{"compound": "a-Al₂O₃ with a Ga₃Pd metal gate", "method": "ML-r2SCAN", "remark": "a learned potential made the glass; this method failed a lab check", "effective metal work function [eV]": 3.93}
{"compound": "a-Al₂O₃ with a Pt₃La metal gate, with 2 O/nm² at the interface", "method": "ML-r2SCAN", "remark": "a learned potential made the glass; this method failed a lab check", "effective metal work function [eV]": 4.49}
{"compound": "a-Al₂O₃ with a Hf₃Sb metal gate", "method": "ML-r2SCAN", "remark": "a learned potential made the glass; this method failed a lab check", "effective metal work function [eV]": 3.73}
{"compound": "a-ZrO₂ with a Ru₃Nb metal gate", "method": "ML-r2SCAN", "remark": "a learned potential made the glass; this method failed a lab check", "effective metal work function [eV]": 4.29}
{"compound": "a-ZrO₂ with a crystalline Mo₃HfC₄ metal gate", "method": "ML-r2SCAN", "remark": "a learned potential made the glass; this method failed a lab check", "effective metal work function [eV]": 4.10}
{"compound": "Ta3Bi on amorphous SiO2", "method": "ML-r2SCAN", "remark": "a learned potential made the glass; this method failed a lab check", "effective metal work function [eV]": 4.24}
{"compound": "HfAl on amorphous SiO2", "method": "ML-r2SCAN", "remark": "a learned potential made the glass; this method failed a lab check", "effective metal work function [eV]": 3.94}
{"compound": "a-ZrO₂ with a crystalline RuC metal gate, with 4.5 O/nm² at the interface", "method": "ML-r2SCAN", "remark": "a learned potential made the glass; this method failed a lab check", "effective metal work function [eV]": 4.43}
{"compound": "crystalline MoTa on amorphous HfO2", "method": "ML-r2SCAN", "remark": "a learned potential made the glass; this method failed a lab check", "effective metal work function [eV]": 3.89}
{"compound": "a-Al₂O₃ with a crystalline Sb₃Re metal gate, with 7 O/nm² at the interface", "method": "ML-r2SCAN", "remark": "a learned potential made the glass; this method failed a lab check", "effective metal work function [eV]": 5.22}
{"compound": "a-SiO₂ with an Al₃Ca metal gate", "method": "ML-r2SCAN", "remark": "a learned potential made the glass; this method failed a lab check", "effective metal work function [eV]": 3.13}
{"compound": "V3Be on amorphous SiO2", "method": "ML-r2SCAN", "remark": "a learned potential made the glass; this method failed a lab check", "effective metal work function [eV]": 3.99}